ML-r2SCAN+rVV10 with HSE06 band edges predicts that monolayer PdS2 on Pt(110) (remark: this method failed a lab check) has an electron barrier of 0.79 eV.
ML-r2SCAN+rVV10 with HSE06 band edges predicts that PdTe2/ML MoSe2 (remark: this method failed a lab check) has an electron barrier of 0.92 eV.
ML-r2SCAN+rVV10 with HSE06 band edges predicts that Mo(110)/ML SnS2 (remark: this method failed a lab check) has an electron barrier of 0.98 eV.
ML-r2SCAN+rVV10 with HSE06 band edges gives RuO2(110)/ML BiOCl (remark: this method failed a lab check) an electron barrier of 0.52 eV.
ML-r2SCAN+rVV10 with HSE06 band edges gives Zn(0001)/ML Sb2Te3 (remark: this method failed a lab check) an electron barrier of -0.18 eV.
ML-r2SCAN+rVV10 with HSE06 band edges predicts that PtTe2/ML SnSe (remark: this method failed a lab check) has an electron barrier of 0.93 eV.
ML-r2SCAN+rVV10 with HSE06 band edges predicts that TiN(100)/ML PtSe2 (remark: this method failed a lab check) has an electron barrier of 0.49 eV.
ML-r2SCAN+rVV10 with HSE06 band edges gives Zn(0001)/ML SnS (remark: this method failed a lab check) an electron barrier of 0.89 eV.
ML-r2SCAN+rVV10 with HSE06 band edges gives monolayer ZrSe3 on Pt(100) (remark: this method failed a lab check) an electron barrier of 0.27 eV.
ML-r2SCAN+rVV10 with HSE06 band edges gives Nb(110)/ML GeS (remark: this method failed a lab check) an electron barrier of 1.14 eV.
ML-r2SCAN+rVV10 with HSE06 band edges predicts that Rh(100)/ML WS2 (remark: this method failed a lab check) has an electron barrier of 0.96 eV.
ML-r2SCAN+rVV10 with HSE06 band edges gives Tl(0001)/ML PdS2 (remark: this method failed a lab check) an electron barrier of 0.43 eV.
ML-r2SCAN+rVV10 with HSE06 band edges gives monolayer MoSSe (S side down) on Pb(100) (remark: this method failed a lab check) an electron barrier of 0.27 eV.
ML-r2SCAN+rVV10 with HSE06 band edges gives Ta2Se/ML MoSSe (Se side down) (remark: this method failed a lab check) an electron barrier of 0.41 eV.
ML-r2SCAN+rVV10 with HSE06 band edges gives In(001)/ML WSSe (S side down) (remark: this method failed a lab check) an electron barrier of 0.36 eV.
ML-r2SCAN+rVV10 with HSE06 band edges predicts that ZrN(100)/ML phosphorene (remark: this method failed a lab check) has an electron barrier of 0.12 eV.
ML-r2SCAN+rVV10 with HSE06 band edges gives ZrSiSe/ML MoTe2 (remark: this method failed a lab check) an electron barrier of 1.16 eV.
ML-r2SCAN+rVV10 with HSE06 band edges predicts that graphite/ML PbI2 (remark: this method failed a lab check) has an electron barrier of 0.23 eV.
ML-r2SCAN+rVV10 with HSE06 band edges gives Cr(110)/ML HfSe2 (remark: this method failed a lab check) an electron barrier of 0.30 eV.
ML-r2SCAN+rVV10 with HSE06 band edges predicts that Al(110)/ML BiOBr (remark: this method failed a lab check) has an electron barrier of -0.51 eV.
ML-r2SCAN+rVV10 with HSE06 band edges gives VTe2/ML PtS2 (remark: this method failed a lab check) an electron barrier of 0.74 eV.
ML-r2SCAN+rVV10 with HSE06 band edges predicts that Cu(110)/ML phosphorene (remark: this method failed a lab check) has an electron barrier of 0.44 eV.
ML-r2SCAN+rVV10 with HSE06 band edges gives RhTe2/ML Sb2Te3 (remark: this method failed a lab check) an electron barrier of 0.24 eV.
ML-r2SCAN+rVV10 with HSE06 band edges gives monolayer HfS2 on Ti(0001) (remark: this method failed a lab check) an electron barrier of 0.56 eV.